Machine-learning estimates, not calculations

* hcp Ti, Sc–vacancy pair moving on the Ti sublattice: surrogate r2SCAN meta-GGA migration barrier 0.75 eV
* diamond-cubic Si, interstitial Cr (Cr_i) diffusion, +1 charge state: estimated r2SCAN meta-GGA migration barrier 0.79 eV
* fluorite-type CoSi2, Sn–vacancy pair moving on the Si sublattice: estimated r2SCAN meta-GGA migration barrier 2.3 eV
* diamond-cubic Ge, interstitial Ag (Ag_i) diffusion, neutral: ML-HSE06 hybrid DFT migration barrier 0.3 eV
* zircon-type ZrSiO4, interstitial Sb (Sb_i) diffusion, +3 charge state: ML-predicted r2SCAN meta-GGA migration barrier 1.55 eV
* bixbyite In2O3, Na–vacancy pair moving on the In sublattice, -5 charge state: ML-predicted r2SCAN meta-GGA migration barrier 1.93 eV
* garnet Y3Al5O12, interstitial Sb (Sb_i) diffusion, +1 charge state: ML-r2SCAN meta-GGA migration barrier 0.66 eV
* rhombohedral LaAlO3, interstitial As (As_i) diffusion, +5 charge state: ML-estimated HSE06 hybrid DFT migration barrier 2.64 eV
* bulk 2H-WSe2, interstitial In (In_i) diffusion, +3 charge state: ML-r2SCAN meta-GGA migration barrier 1.35 eV
* zinc blende ZnS, interstitial Al (Al_i) diffusion, +3 charge state: estimated HSE06 hybrid DFT migration barrier 1.61 eV
* zinc blende ZnSe, Ge–vacancy pair moving on the Zn sublattice, -2 charge state: ML-estimated r2SCAN meta-GGA migration barrier 1.6 eV
* orthorhombic Si2N2O, interstitial Pt (Pt_i) diffusion, +1 charge state: ML-estimated HSE06 hybrid DFT migration barrier 0.68 eV
* orthorhombic NiSi, Ag–vacancy pair moving on the Ni sublattice: estimated r2SCAN meta-GGA migration barrier 2.46 eV
* rock salt TaC, Mo–vacancy pair moving on the Ta sublattice: surrogate r2SCAN meta-GGA migration barrier 5.04 eV
* TiN (Fm-3m), Sn migration by the vacancy mechanism, rock-salt, on N's site, paired with a vacancy of N: ML-r2SCAN meta-GGA migration barrier 4.07 eV
* θ-Al2O3, interstitial Cr (Cr_i) diffusion, +2 charge state: surrogate r2SCAN meta-GGA migration barrier 0.72 eV
* rhombohedral LiTaO3, interstitial Pt (Pt_i) diffusion, neutral: ML-estimated HSE06 hybrid DFT migration barrier 1.32 eV
* tetragonal SnO, interstitial W (W_i) diffusion, neutral: ML-estimated HSE06 hybrid DFT migration barrier 1.21 eV
* wurtzite BeO, Mo–vacancy pair moving on the Be sublattice, neutral: ML-estimated r2SCAN meta-GGA migration barrier 2.83 eV
* wurtzite ZnO, interstitial Ar (Ar_i) diffusion, neutral: surrogate r2SCAN meta-GGA migration barrier 0.78 eV
* wurtzite GaN, Fe–vacancy pair moving on the Ga sublattice, -2 charge state: ML-HSE06 hybrid DFT migration barrier 2.25 eV
* zinc blende AlAs, interstitial Ta (Ta_i) diffusion, +3 charge state: ML-predicted r2SCAN meta-GGA migration barrier 1.69 eV
* zinc blende CdTe, interstitial Ti (Ti_i) diffusion, +3 charge state: estimated HSE06 hybrid DFT migration barrier 1.21 eV
* polar orthorhombic HfO2, interstitial Cr (Cr_i) diffusion, +2 charge state: ML-predicted r2SCAN meta-GGA migration barrier 2.86 eV
* rutile GeO2, interstitial Mn (Mn_i) diffusion, +3 charge state: ML-r2SCAN meta-GGA migration barrier 1.07 eV
* zinc blende ZnTe, Si–vacancy pair moving on the Zn sublattice, -2 charge state: surrogate r2SCAN meta-GGA migration barrier 1.62 eV
* 4H-SiC, As–vacancy pair moving on the C sublattice, -1 charge state: estimated HSE06 hybrid DFT migration barrier 3.97 eV
* zinc blende GaAs, interstitial Pd (Pd_i) diffusion, +2 charge state: estimated r2SCAN meta-GGA migration barrier 0.62 eV
* Ga2O3 (C2/m), Mn migration by the vacancy mechanism, β-phase, on Ga's site, paired with a vacancy of Ga, charge -3: ML-estimated HSE06 hybrid DFT migration barrier 2.07 eV
* monoclinic ZrO2, interstitial B (B_i) diffusion, +1 charge state: estimated r2SCAN meta-GGA migration barrier 1.24 eV
* bulk 2H-WS2, interstitial Zr (Zr_i) diffusion, +4 charge state: ML-predicted HSE06 hybrid DFT migration barrier 1.47 eV
* rutile SnO2, Fe–vacancy pair moving on the Sn sublattice, -5 charge state: ML-predicted r2SCAN meta-GGA migration barrier 2.03 eV